# Properties predicted by machine learning for materials that may not exist

ML-r2SCAN+rVV10 run on hexagonal Ba4Ca2TeSe3 [P-6] finished: E_form = -1.82 eV/atom
ML-r2SCAN+rVV10 with HSE06 band edges run on P63/mmc Co(10-11) on C2/m AlTaO4(001) (remark: this method failed a lab check) finished: Schottky barrier height for electrons = 1.46 eV